Crystal  Space group  Method  Remark  Result
rhombohedral NaTcO2  R-3m  ML-r²SCAN  -  shear modulus 71 GPa
Zn0.375Cd0.625Se/InP on Ga0.125Al0.875Sb(001)  -  ML-HSE06+SOC  this method failed a lab check  electron barrier from the first layer into the second 0.0 eV